compound & space group & system & theory & antisite pair formation energy (nearby sites) [eV] \\
\hline
HgAs$_{4}$Te$_{7}$ & P$\bar{3}$m1, No. 164 & paired As-on-Hg and Hg-on-As antisites, charge: 0 & ML-r²SCAN+rVV10 & 0.08 \\
WPt$_{5}$ & Cmmm, No. 65 & paired W-on-Pt and Pt-on-W antisites, charge: 0 & ML-DFT (r2SCAN) & 0.97 \\
NbCo$_{2}$ & Fd$\bar{3}$m, No. 227 & paired Co-on-Nb and Nb-on-Co antisites, charge: 0 & ML-DFT (r2SCAN) & 0.88 \\
CsMgScMn$_{3}$Se$_{2}$S$_{7}$ & P2$_{1}$/m, No. 11 & paired Mg-on-Cs and Cs-on-Mg antisites, charge: 0 & ML-r²SCAN+rVV10 & 2.29 \\
Rb$_{9}$Y$_{3}$Sc$_{2}$F$_{24}$ & I4/mmm, No. 139 & paired F-on-Y and Y-on-F antisites, charge: 0 & ML-DFT (r2SCAN) & 6.22 \\
Pt$_{2}$HgBi & P$\bar{6}$m2, No. 187 & paired Bi-on-Pt and Pt-on-Bi antisites, charge: 0 & ML-DFT (r2SCAN) & 1.97 \\
Ca$_{2}$ZrN & Cmcm, No. 63 & paired Ca-on-Zr and Zr-on-Ca antisites, charge: 0 & ML-DFT (r2SCAN) & 1.56 \\
AuSn$_{2}$ & Pbca, No. 61 & paired Sn-on-Au and Au-on-Sn antisites, charge: 0 & ML-DFT (r2SCAN) & 1.23 \\